Predictions of a model fitted to DFT for possibly hypothetical materials (not simulated directly)

crystal & symmetry & system & theory & remark & result \\
\hline
sodium tetrahydrogallate (NaGaH4) & Cmcm, #63 & - & ML-r2SCAN & - & estimated E_gap 5.3 eV \\
Ca2Ir3Ga & R-3m & (10-14) surface & ML-r2SCAN & - & surface energy 1.5 J m-2 \\
AuFe6Mn2N9 & R-3m, #166 & Au–Fe antisite pair, charge: 0 & ML-r2SCAN & - & swap energy ΔE_swap for two nearby atoms 1.8 eV \\
Ag2B2CuPt21 & P6222, #180 & - & ML-r2SCAN & - & ħω_p 4.3 eV \\
amorphous niobium barium oxide (Nb0.71Ba0.29O2.065) & - & - & ML-r2SCAN+rVV10 & a learned potential made the glass & formation energy E_f -3.0 eV per atom \\
Bi2CaGe2Sr(10-1) surface & P21/m, #11 & - & ML-r2SCAN+rVV10 & - & surface energy 0.5 J m-2 \\
Cu2CdO2 & I4/mmm & - & ML-r2SCAN+U & - & rigidity modulus 14 GPa \\
junction between GaAs0.0625Sb0.9375 and In0.5Al0.5As0.3125P0.6875 grown on CdS0.125Se0.875(001) & - & - & ML-HSE06 with spin–orbit coupling & this method failed a lab check & VBM of GaAs0.0625Sb0.9375 relative to In0.5Al0.5As0.3125P0.6875 0.9 eV \\
KZrBeVSO9 & P-1 & - & ML-HSE06 & - & high-frequency dielectric constant 2.9 \\
As4GeSnZn2 & I-4, #82 & - & ML-r2SCAN & - & rigidity modulus 39 GPa \\
Au(001) on ThO2(110) (fluorite structure) & - & - & ML-r2SCAN+rVV10 with HSE06 band edges & - & electron barrier height 4.0 eV \\
NiAl(110) on SiO2(100) (rutile structure) & - & - & ML-r2SCAN+rVV10 with HSE06 band edges & - & electron barrier height 2.6 eV \\
amorphous In58Zr18Ti18Sr6 oxide & - & - & ML-r2SCAN+rVV10 & a learned potential made the glass & formation energy E_f -2.6 eV per atom \\
In2O6Rb3Rh & C2/m, #12 & - & ML-r2SCAN & - & effective hole mass 7 m_0 \\
CoInSe3Ti & Cmcm, #63 & - & ML-r2SCAN & - & formation energy -0.7 eV per atom \\
Ti6FeS2 & P-62m & (21-31) surface & ML-RPBE & - & Ead of Cl using RPBE -2.7 eV \\